Estimates for ideal, clean interfaces

a Tb(10-10)/InBO3(10-14) junction was studied in estimated r2SCAN+rVV10 (remark: this method failed a lab check: work of separation), where its work of separation equals 3.14 J/m².